## YRuZn3 (Pm-3m)
ML-DFT (r2SCAN) results
enthalpy of formation: -0.30 eV/atom

## BiCu2SbSe4 (Pmn21), In on Bi's site, in the growth that favours it most
ML-r²SCAN with HSE06 band edges results
remark: further charges may be stable
ΔH_f (E_F = E_VBM + E_g/2): 0.42 eV